Surrogate-model predictions

[estimated HSE06] o-HfO2 in Pca21, La on Hf's site next to interstitial N (remark: shallow levels aren't counted): location of ε(+1/0) above the valence band edge = 2.04 eV